Estimates for ideal, clean interfaces

Formula; Functional; Remark; Work of separation [J/m²]
Cmcm YSi(010) on Pm-3m YB6(110); ML-predicted r2SCAN+rVV10; -; 2.98
P6/mmm ThNi2(10-10) on R-3c CaCO3(10-14); ML-predicted r2SCAN+rVV10; this method failed a lab check: work of separation; 1.02
Pt(001)/orthorhombic perovskite-type LaInO3(001) interface; ML-predicted r2SCAN+rVV10; this method failed a lab check: a work of adhesion's change between two substrates; 1.83
fcc Cu(111) on top of tetragonal V8N(110); ML-predicted r2SCAN+rVV10; -; 3.67
R-3m MoB2(10-11) on Pm-3m RuAl(111); ML-predicted r2SCAN+rVV10; -; 5.02
trigonal IrGe4(0001) on top of tetragonal Sn(110); ML-predicted r2SCAN+rVV10; -; 1.69
TiSi2(010) [Cmcm] on top of trigonal BeF2(01-11); ML-predicted r2SCAN+rVV10; this method failed a lab check: work of separation; 1
Pmn21 WTe2(001) on Fm-3m Rb2PbCl6(111); ML-predicted r2SCAN+rVV10; this method failed a lab check: work of separation; 0.26
cubic Cs2PbCl6(100) on top of orthorhombic Cd2GeAs4(001); ML-predicted r2SCAN+rVV10; -; 0.32
Cu3Au(111)/N-terminated ε-Fe2N-type Ta2N(11−21) interface; ML-predicted r2SCAN+rVV10; this method has passed no lab check, and failed one on pairs that react; 2.05
cubic LaRu2(111) on top of hexagonal GaN(10-10); ML-predicted r2SCAN+rVV10; this method failed a lab check: work of separation; 2.26
tetragonal MoO2(100) on top of trigonal CdAs2O6(10-11); ML-predicted r2SCAN+rVV10; this method failed a lab check: work of separation; 0.26
cubic HoTe(100) on top of tetragonal WSi2(001); ML-predicted r2SCAN+rVV10; -; 1.77
cubic Ge(100) on top of cubic Rb2O(110); ML-predicted r2SCAN+rVV10; -; 1.49
hexagonal SrAg5(10-10) on top of tetragonal CuAu(001); ML-predicted r2SCAN+rVV10; -; 2.5
monoclinic MoO2(010) on top of layered LiNbO2(0001); ML-predicted r2SCAN+rVV10; this method failed a lab check: work of separation; 1.21